the Ga0.5625In0.4375Sb/In0.5625Al0.4375As0.375P0.625 heterojunction, strained to InP (001) was studied in ML-HSE06 + SOC, where its estimated bandgap of In0.5625Al0.4375As0.375P0.625 equals 1.74 eV.
In0.125Al0.375Ga0.5N/In0.125Ga0.875N on AlN(0001) was studied in ML-HSE06 + SOC, where its estimated bandgap of In0.125Ga0.875N equals 2.59 eV.
In0.1875Al0.6875Ga0.125As/AlAs0.875Sb0.125 on In0.9375Ga0.0625P(001) was studied in ML-HSE06 + SOC, where its estimated bandgap of AlAs0.875Sb0.125 equals 1.56 eV.
the GaSb0.1875As0.8125/Zn0.5625Mg0.4375S0.25Se0.75 heterojunction, strained to GaAs (001) was studied in ML-HSE06 + SOC, where its estimated bandgap of Zn0.5625Mg0.4375S0.25Se0.75 equals 2.93 eV.
the In0.5625Al0.4375As0.375Sb0.625/InP0.3125As0.6875 heterojunction, strained to GaAs (001) was studied in ML-HSE06 + SOC, where its estimated bandgap of InAs0.6875P0.3125 equals 0.68 eV.
Within ML-HSE06 + SOC, the Al0.4375In0.5625As/Zn0.125Cd0.1875Mg0.6875Se heterojunction, strained to GaAs (001) is found to have an estimated bandgap of Zn0.125Cd0.1875Mg0.6875Se of 2.68 eV.
Within ML-HSE06 + SOC, the Cd0.9375Zn0.0625Te/Al0.375In0.625Sb heterojunction, strained to GaSb (001) is found to have an estimated bandgap of In0.625Al0.375Sb of 0.82 eV.
the Al0.625In0.375As/In0.125Al0.625Ga0.25As heterojunction, strained to GaAs (001) was studied in ML-HSE06 + SOC, where its estimated bandgap of In0.125Al0.625Ga0.25As equals 1.88 eV.
the GaSb0.5As0.5/Zn0.125Mg0.875S0.75Te0.25 heterojunction, strained to In0.5625Al0.4375As (110) was studied in ML-HSE06 + SOC, where its estimated bandgap of Zn0.125Mg0.875S0.75Te0.25 equals 2.74 eV.
Within ML-HSE06 + SOC, the AlP0.25As0.75/AlSb0.625As0.375 heterojunction, strained to GaAs (001) is found to have an estimated bandgap of AlAs0.375Sb0.625 of 0.98 eV.
Within ML-HSE06 + SOC, Hg0.0625Zn0.5Cd0.4375Se/Si0.78125Ge0.21875 on GaAs(110) is found to have an estimated bandgap of Si0.78125Ge0.21875 of 0.94 eV.
In0.25Ga0.75P/AlAs0.125P0.875 on AlP(110) was studied in ML-HSE06 + SOC, where its estimated bandgap of AlAs0.125P0.875 equals 2.12 eV.
In0.1875Ga0.8125P/In0.25Ga0.75P on AlP(001) was studied in ML-HSE06 + SOC, where its estimated bandgap of In0.25Ga0.75P equals 2.08 eV.
Within ML-HSE06 + SOC, InP/In0.1875Al0.625Ga0.1875P on InP(110) is found to have an estimated bandgap of In0.1875Al0.625Ga0.1875P of 1.49 eV.
Within ML-HSE06 + SOC, the In0.0625Ga0.9375As0.8125P0.1875/Al0.1875Ga0.8125As0.375P0.625 heterojunction, strained to GaAs (001) is found to have an estimated bandgap of Al0.1875Ga0.8125As0.375P0.625 of 1.76 eV.
the InP0.3125As0.6875/ZnTe0.25Se0.75 heterojunction, strained to InP (001) was studied in ML-HSE06 + SOC, where its estimated bandgap of ZnSe0.75Te0.25 equals 1.80 eV.
Within ML-HSE06 + SOC, the Mg0.125Cd0.0625Zn0.8125O/InAs heterojunction, strained to GaN (10−10) is found to have an estimated bandgap of InAs of 0.392 eV.
Within ML-HSE06 + SOC, the Ga0.625In0.375As/Al0.8125In0.1875P heterojunction, strained to GaAs (110) is found to have an estimated bandgap of In0.1875Al0.8125P of 2.15 eV.
the In0.5625Al0.0625Ga0.375As/In0.625Al0.375P0.6875Sb0.3125 heterojunction, strained to InP (001) was studied in ML-HSE06 + SOC, where its estimated bandgap of In0.625Al0.375P0.6875Sb0.3125 equals 1.35 eV.
the GaSb0.625As0.375/Al0.75In0.25As heterojunction, strained to In0.75Al0.25As (001) was studied in ML-HSE06 + SOC, where its estimated bandgap of In0.25Al0.75As equals 1.58 eV.
the In0.125Ga0.875As0.1875Sb0.8125/Ga0.5Al0.5Sb heterojunction, strained to In0.375Al0.625As (001) was studied in ML-HSE06 + SOC, where its estimated bandgap of Al0.5Ga0.5Sb equals 0.85 eV.
In0.75Ga0.25As0.4375P0.5625/Al0.4375Ga0.5625As0.5Sb0.5 on GaAs(001) was studied in ML-HSE06 + SOC, where its estimated bandgap of Al0.4375Ga0.5625As0.5Sb0.5 equals 1.15 eV.
GaAs0.6875P0.3125/In0.25Ga0.75As on GaP0.375Sb0.625(110) was studied in ML-HSE06 + SOC, where its estimated bandgap of In0.25Ga0.75As equals 0.623 eV.
Within ML-HSE06 + SOC, the CdS/Ge0.75Si0.25 heterojunction, strained to GaSb (001) is found to have an estimated bandgap of Si0.25Ge0.75 of 0.218 eV.